Approximate values from a learned model for materials that may not exist (not simulated directly):

According to ML-r2SCANh, BaSrZr2S6 (Pmc21) (remark: without LO-TO splitting) has a highest optical phonon frequency at Γ of 416 cm^-1.

At the ML-r2SCAN+rVV10 level, MoNbAlO₇ (C2/m) (remark: without LO-TO splitting) shows a highest optical phonon frequency at Γ of 1019 cm^-1.

According to ML-r²SCAN, BaMg2BHO5 (P21/c) (remark: without LO-TO splitting) has a highest optical phonon frequency at Γ of 3144 cm^-1.

According to ML-r²SCAN, HfY₂S₅ (Pnma) (remark: without LO-TO splitting) has a highest optical phonon frequency at Γ of 364 cm^-1.

According to ML-r2SCAN0, Cd₄Zn₆Pa₅Cs₁₅O₃₀ (P2₁/m) (remark: without LO-TO splitting) has a highest optical phonon frequency at Γ of 761 cm^-1.

At the ML-r²SCAN level, GaPd₃ (Pm-3m) (remark: without LO-TO splitting) shows a highest optical phonon frequency at Γ of 210 cm^-1.

At the ML-r²SCAN level, Ir₃Ni₂Al₅Sc₆Y₄ (Pca2₁) (remark: without LO-TO splitting) shows a highest optical phonon frequency at Γ of 318 cm^-1.

At the ML-r²SCAN level, Pr₃LaP₄O₁₆ (C2/m) (remark: without LO-TO splitting) shows a highest optical phonon frequency at Γ of 1123 cm^-1.

At the ML-r²SCAN level, TaTi₂GaO₈ (P-1) (remark: without LO-TO splitting) shows a highest optical phonon frequency at Γ of 841 cm^-1.

At the ML-r²SCAN level, AlLi₃GeO₅ (Pna2₁) (remark: without LO-TO splitting) shows a highest optical phonon frequency at Γ of 882 cm^-1.

At the ML-r2SCAN+U level, Bi₃F₈·2H₂O (P-1) (remark: without LO-TO splitting) shows a highest optical phonon frequency at Γ of 3775 cm^-1.

According to ML-r2SCAN+rVV10, C₇H₇MgNO₆ (C2/c) (remark: without LO-TO splitting) has a highest optical phonon frequency at Γ of 3464 cm^-1.

According to ML-r²SCAN, NiSc₂Si₆ (Cmmm) (remark: without LO-TO splitting) has a highest optical phonon frequency at Γ of 447 cm^-1.

At the ML-r2SCAN+U level, WScZn₂O₆ (P6₁22) (remark: without LO-TO splitting) shows a highest optical phonon frequency at Γ of 803 cm^-1.

At the ML-r²SCAN level, Bi₂ZnS₄ (Fd-3m) (remark: without LO-TO splitting) shows a highest optical phonon frequency at Γ of 311 cm^-1.

At the ML-r2SCAN+rVV10 level, InHgAsSe (R3m) (remark: without LO-TO splitting) shows a highest optical phonon frequency at Γ of 217 cm^-1.